Compound	Space group	Case	Method	Work function φ [eV]
trigonal CHf2LaN2	P-3m1, trigonal	(01-13) surface plane	ML-DFT-r2SCAN	2.17